According to ML-DFT (r2SCAN), Zr<sub>4</sub>CoPdP<sub>2</sub> in Pm has a free-carrier plasma frequency of 2.36 eV. At the ML-DFT (r2SCAN) level, LaRu<sub>5</sub>Pt<sub>7</sub> in Imm2 shows a free-carrier plasma frequency of 3.05 eV.